Surrogate-model predictions for real and hypothetical materials (not first-principles results)

Q: What does ML-r2SCAN with HSE06's shift give for amorphous As51Ga36Ge13 oxide (remark: a learned potential made the glass; this method failed a lab check)?
A: The estimated Tauc gap is 4.2 eV.

Q: What does ML-r2SCAN with HSE06's shift give for amorphous Na59Co41 oxide (remark: a learned potential made the glass; this method failed a lab check)?
A: The estimated Tauc gap is 3.6 eV.

Task: estimate the ML-r2SCAN with HSE06's shift result for amorphous Al37Ca32B31 oxynitride with 10% N (remark: a learned potential made the glass; this method failed a lab check).
Answer: estimated Tauc gap 5.5 eV

Q: What does ML-r2SCAN with HSE06's shift give for As₃₉Sn₇Te₅₄ glass (remark: a learned potential made the glass; this method failed a lab check)?
A: The estimated Tauc gap is 0.5 eV.

Q: What does ML-r2SCAN with HSE06's shift give for Ge₂₀Se₁₅Sn₅Te₆₀ glass (remark: a learned potential made the glass; this method failed a lab check)?
A: The estimated Tauc gap is 0.6 eV.

Q: What does ML-r2SCAN with HSE06's shift give for Se₄₅Si₁₄Ta₁₆Te₂₅ glass (remark: a learned potential made the glass; this method failed a lab check)?
A: The estimated Tauc gap is 1.3 eV.

Task: estimate the ML-r2SCAN with HSE06's shift result for Si₀.₅₄Ta₀.₂₇Hf₀.₁₉OxNy glass (N/(N+O) = 0.3) (remark: a learned potential made the glass; this method failed a lab check).
Answer: estimated Tauc gap 3.8 eV

Q: What does ML-r2SCAN with HSE06's shift give for As₄₂Ge₂₅Te₃₃ glass (remark: a learned potential made the glass; this method failed a lab check)?
A: The estimated Tauc gap is 0.6 eV.